Task: estimate the ML-DFT-r2SCAN result for PtRb2(1 1 1) (Fm-3m, No. 225).
Answer: valence band maximum below the vacuum level 2.76 eV

Task: estimate the ML-r²SCAN+rVV10 result for CuCeRbSe3(0 4 1) (Cmcm, No. 63).
Answer: valence band maximum below the vacuum level 4.52 eV

Q: What does ML-r²SCAN+rVV10 give for Hg4CaSe5(1 1 2) (I-4, No. 82)?
A: The valence band maximum below the vacuum level is 5.60 eV.

Task: estimate the ML-DFT-r2SCAN result for La2SrTe4(0001) (R-3m, No. 166).
Answer: valence band maximum below the vacuum level 6.33 eV

Task: estimate the ML-r²SCAN+rVV10 result for the (001) surface of LiNb2O4N (Cmcm).
Answer: valence band maximum below the vacuum level 6.14 eV

Q: What does ML-DFT-r2SCAN give for VGa4LiO8(1 0 -1) (C2/m, No. 12)?
A: The valence band maximum below the vacuum level is 4.51 eV.

Q: What does ML-r²SCAN+rVV10 give for the (131) surface of Ca6AlSe6S (C2/m)?
A: The valence band maximum below the vacuum level is 3.81 eV.

Task: estimate the ML-DFT-r2SCAN result for sillenite-type Bi12SiO20(3 0 1).
Answer: valence band maximum below the vacuum level 5.35 eV

Task: estimate the ML-r²SCAN+rVV10 result for AlZn2AgS4(1 2 0) (Pmn21, No. 31).
Answer: valence band maximum below the vacuum level 6.23 eV

Task: estimate the ML-DFT-r2SCAN result for HgAc2O4(3 1 0) (C2/m, No. 12).
Answer: valence band maximum below the vacuum level 5.06 eV

Task: estimate the ML-r²SCAN+rVV10 result for VMgNaO4(0 1 0) (Cmcm, No. 63).
Answer: valence band maximum below the vacuum level 7.41 eV

Task: estimate the ML-DFT-r2SCAN result for Sm2InSb3(2 0 -1) (Cc, No. 9) (remark: 4f levels left out).
Answer: valence band maximum below the vacuum level 4.46 eV

Task: estimate the ML-DFT-r2SCAN result for the (120) surface of MgAl2Hf3O10 (Amm2).
Answer: valence band maximum below the vacuum level 6.79 eV

Q: What does ML-DFT-r2SCAN give for FeLa2S2HfO8(1 1 3) (P4/nbm, No. 125)?
A: The valence band maximum below the vacuum level is 4.08 eV.

Q: What does ML-DFT-r2SCAN give for the (010) surface of Cd(N3)2 (Fddd)?
A: The valence band maximum below the vacuum level is 6.60 eV.

Task: estimate the ML-DFT-r2SCAN result for the (110) surface of La3Hf2Ge4N11 (P4bm).
Answer: valence band maximum below the vacuum level 3.50 eV

Q: What does ML-DFT-r2SCAN give for ZnNa2GeO4(0 1 0) (Pc, No. 7)?
A: The valence band maximum below the vacuum level is 5.60 eV.

Task: estimate the ML-r²SCAN+rVV10 result for Ga2InTe3(2 0 -1) (C2/m, No. 12).
Answer: valence band maximum below the vacuum level 5.25 eV

Task: estimate the ML-DFT-r2SCAN result for In2Ca3O6(0 1 1) (Pbam, No. 55).
Answer: valence band maximum below the vacuum level 4.79 eV

Q: What does ML-DFT-r2SCAN give for the (115) surface of C14H14IN3O2 (P-1)?
A: The valence band maximum below the vacuum level is 5.44 eV.

Task: estimate the ML-r²SCAN+rVV10 result for the (100) surface of KLi7Mg7CdP8 (F-43m).
Answer: valence band maximum below the vacuum level 3.63 eV

Q: What does ML-r²SCAN+rVV10 give for the (110) surface of OsInGa2 (Pmn21)?
A: The valence band maximum below the vacuum level is 4.58 eV.

Q: What does ML-r²SCAN+U give for BiB2Mo2H2O10(1 1 0) (P2, No. 3)?
A: The valence band maximum below the vacuum level is 6.42 eV.

Task: estimate the ML-r²SCAN+rVV10 result for AlZn3Sb2P(1 0 0) (C2221, No. 20).
Answer: valence band maximum below the vacuum level 4.87 eV